Machine-learning estimates, not calculations

α-Al2O3, Ni interstitial in the +1 charge state by surrogate r2SCAN -> activation energy for migration 2.03 eV
SiC, F_Si–V_Si complex [0], 4H by estimated HSE06 -> activation energy for migration 6.93 eV
GaP, Hf in interstitial configuration in the 0 charge state, zinc-blende by ML-predicted HSE06 -> migration energy 1.51 eV
BAs (F-43m), Cd_B with a neighbouring V_B, q = 0, zinc-blende by ML-predicted r2SCAN -> migration enthalpy 3.67 eV
Ge (Fd-3m), Cu_Ge–V_Ge complex carrying total charge +2, diamond-cubic by surrogate r2SCAN -> migration barrier 0.83 eV
HfSiO4 (I41/amd), Se interstitial, q = 0, zircon-type by estimated r2SCAN -> migration barrier 0.42 eV
rock-salt ZrN, vacancy-assisted Cr on N sites (with V_N) by ML-estimated r2SCAN -> migration barrier 3.84 eV
AlAs (F-43m), F_As bound to a nearest-neighbour As vacancy in charge state +3, zinc-blende by ML-predicted HSE06 -> migration enthalpy 2.69 eV
Si, Bi(Si) diffusing via V(Si) in charge state 0, diamond-cubic by surrogate r2SCAN -> migration energy 1.93 eV
Ga2O3, B(i)(-1), β-phase by ML-predicted r2SCAN -> migration energy 1.62 eV
ZnTe, Hf_Zn bound to a nearest-neighbour Zn vacancy carrying total charge -2, zinc-blende by ML-predicted r2SCAN -> energy barrier for diffusion (excluding formation) 1.46 eV
Cu2O (Pn-3m), Zr atom at an interstitial site with charge +2, cuprite by estimated HSE06 -> migration energy 0.71 eV
CaF2 (Fm-3m), diffusing N interstitials in charge state +3, fluorite-type by ML-estimated HSE06 -> migration energy 1 eV
zinc-blende CdTe, mobile interstitial Co in the +1 charge state by ML-estimated r2SCAN -> diffusion barrier 0.43 eV
C (Fd-3m), Nb atom at an interstitial site [-1], diamond-cubic by estimated r2SCAN -> migration barrier 4.03 eV
ZnSe, Zr_Zn–V_Zn complex carrying total charge 0, zinc-blende by surrogate HSE06 -> rate-limiting migration barrier 1.67 eV